Formula	Method	Remark	Result
SrHf0.5Zr0.5O3/KSb0.5Ta0.5O3 heterojunction on a (001) PbSnO3 substrate	an ML model of a dielectric-dependent hybrid+SOC	this method failed a lab check	barrier height for holes going from SrZr0.5Hf0.5O3 to KTa0.5Sb0.5O3 -0.11 eV
LaLuO3/BaSn0.25Zr0.75O3 heterojunction on a (001) BaSn0.5Ti0.5O3 substrate	an ML model of a dielectric-dependent hybrid+SOC	this method failed a lab check	barrier height for holes going from LaLuO3 to BaZr0.75Sn0.25O3 0.93 eV